Estimated by a model fitted to DFT

crystal	symmetry	case	theory	remark	result
baddeleyite-type hafnium oxide	-	Hf-site Y next to Hf-site Mn	ML-estimated DFT-HSE06	shallow levels aren't counted	transition level above valence band (+2/+1) 0.2 eV
rutile SnO2	P42/mnm	Mg on Sn's site next to Ta on Sn's site	surrogate DFT-HSE06	shallow levels aren't counted	transition level above valence band (+1/0) 0.52 eV